1. Li3Al2TiS6 (C2/m): ML-r2SCAN shifted to the HSE06 gap RI at 589 nm 2.55
2. monoclinic Y4Te3Se3 (P2, #3): ML-r2SCAN shifted to the HSE06 gap with spin–orbit coupling RI at 589 nm 3.31
3. rhombohedral ThH2I2 (R-3m, #166): ML-r2SCAN+rVV10 shifted to the HSE06 gap RI at 589 nm 2.52
4. tetragonal Tl8MoWO10 (I-4, #82): ML-r2SCAN shifted to the HSE06 gap RI at 589 nm 2.56
5. orthorhombic Ba2La2Mn4O11 (Cmmm, #65): ML-r2SCAN+U shifted to the HSE06 gap RI at 589 nm 2.53
6. C18H10Br2P2O2S (C2/c): ML-r2SCAN+rVV10 shifted to the HSE06 gap RI at 589 nm 1.94
7. rhombohedral Rb4YNp3S8 (R-3m, #166): ML-r2SCAN+rVV10 shifted to the HSE06 gap RI at 589 nm 2.56
8. monoclinic Pb5Cr3O12F (P2_1, #4): ML-r2SCAN+U shifted to the HSE06 gap RI at 589 nm 2.36
9. Ge7H3NO6Bi (P212121): ML-r2SCAN+rVV10 shifted to the HSE06 gap RI at 589 nm 2.33
10. trigonal CsHgScF6 (P312, #149): ML-r2SCAN shifted to the HSE06 gap RI at 589 nm 1.48
11. tetragonal K2Ba2BiSb (I4_1md, #109): ML-r2SCAN shifted to the HSE06 gap with spin–orbit coupling RI at 589 nm 3.36
12. monoclinic Ca4Co2W3O16 (P2_1/m, #11): ML-r2SCAN shifted to the HSE06 gap RI at 589 nm 2.34
13. monoclinic Cs2HgF5 (C2/c, #15): ML-r2SCAN shifted to the HSE06 gap RI at 589 nm 1.76
14. triclinic B4N2S2BrCl (P-1, #2): ML-r2SCAN+rVV10 shifted to the HSE06 gap RI at 589 nm 1.98
15. rhombohedral La2Si2Hg6I5Cl5 (R3m, #160): ML-r2SCAN+rVV10 shifted to the HSE06 gap RI at 589 nm 2.98
16. C12H9BrTa4O3 (Cc): ML-r2SCAN+rVV10 shifted to the HSE06 gap RI at 589 nm 2.39
17. triclinic NiAl2Se4 (P1, #1): ML-r2SCAN+rVV10 shifted to the HSE06 gap RI at 589 nm 2.85
18. monoclinic RbTl2LuBr8 (P2/m, #10): ML-r2SCAN+rVV10 shifted to the HSE06 gap RI at 589 nm 2.08
19. triclinic C4Li20MnN4O18V6 (P-1, #2): ML-r2SCAN+U+rVV10 shifted to the HSE06 gap RI at 589 nm 2.09
20. tetragonal IrI2Ga (I4_1/amd, #141): ML-r2SCAN shifted to the HSE06 gap RI at 589 nm 3.51
21. Pb2CeK2S5 (P-1): ML-r2SCAN shifted to the HSE06 gap RI at 589 nm 2.84
22. monoclinic Cs4Zr3Se14 (C2/c, #15): ML-r2SCAN+rVV10 shifted to the HSE06 gap RI at 589 nm 2.85
23. C18H16CoBr6O2Se2 (P-1): ML-r2SCAN+rVV10 shifted to the HSE06 gap RI at 589 nm 1.91
24. monoclinic KSb(PO4)2 (C2/m, #12): ML-r2SCAN shifted to the HSE06 gap RI at 589 nm 1.62